Calculated results with some random noise added

- HfO2 (space group P21/c), migration of interstitial Be, monoclinic, charge +2: approximate r2SCAN rate-limiting migration barrier (along [0 0 1]) 0.73 eV
- 4H-SiC, interstitial Ti atoms, q = +2, unpaired electrons: 2: approximate r2SCAN migration enthalpy (within the (0 0 1) plane) 3.22 eV